Approximate values from a learned model for real and hypothetical materials:

1. ordered MgSe<sub>0.6</sub>S<sub>0.4</sub> [C2/m], selenium-on-magnesium antisite defect: ML-r2SCAN with HSE06 band edges (remark: further charges may be stable) trap level E<sub>t</sub> − E<sub>v</sub> (+1/0) 0.74 eV
2. amorphous SiO2/HfO2 with an oxide layer of 50% Dy and 50% Ce: ML-r2SCAN (remark: a learned potential made the glass; this method failed a lab check; the HfO2 is largely crystalline) ΔV<sub>th</sub> -0.445 V
3. KErZnTe<sub>3</sub> [Cmcm]: ML-r2SCAN bulk modulus K 20.5 GPa
4. Ag2MoS4 [C2/c], (001) surface, from the bulk band edges: ML-HSE06 ionisation energy 6.08 eV
5. Y<sub>2</sub>CSe [R-3], T/K = 300: ML-r2SCAN lattice thermal conductivity κ<sub>l</sub> in the absence of isotopic disorder 7.3 W m-1 K-1
6. SnAu<sub>3</sub>In<sub>3</sub> [Pmmn]: ML-r2SCAN intrinsic resistivity at 300 K 16.7 μΩ·cm
7. InAs<sub>1−x</sub>P<sub>x</sub> (x = 0.75)/In<sub>x</sub>Al<sub>1−x</sub>As (x = 0.3125) heterostructure, coherently strained to (110)-oriented In<sub>0.8125</sub>Ga<sub>0.1875</sub>P: ML-HSE06 with spin–orbit coupling (remark: this method failed a lab check) conduction band offset ΔE<sub>c</sub> (positive if lower in InAs<sub>0.25</sub>P<sub>0.75</sub>) 0.57 eV
8. (110)-oriented TlGaSe<sub>3</sub> surface [Cc]: ML-r2SCAN surface formation energy 0.21 J m-2